{"compound": "tetragonal Nb4RuLaBa2O15", "space_group": "P4/mbm", "system": "at 300 K", "method": "ML-r2SCAN+U", "median lifetime of heat-carrying phonons [ps]": 4.7}
{"compound": "Pb2In2O7", "space_group": "Fd-3m", "system": "at 300 K", "method": "ML-r2SCAN+U", "median lifetime of heat-carrying phonons [ps]": 11.7}
{"compound": "trigonal Au2SrGeSe3S", "space_group": "P312", "system": "at 300 K", "method": "ML-r2SCAN+rVV10", "median lifetime of heat-carrying phonons [ps]": 6.5}
{"compound": "ScP3O9", "space_group": "Cc", "system": "at 300 K", "method": "ML-r²SCAN", "median lifetime of heat-carrying phonons [ps]": 2.74}